Properties predicted by machine learning for possibly hypothetical materials:

ML-r²SCAN run on Cs7SnTe8 (Fm-3m, #225) finished: optical permittivity ε_opt = 5.37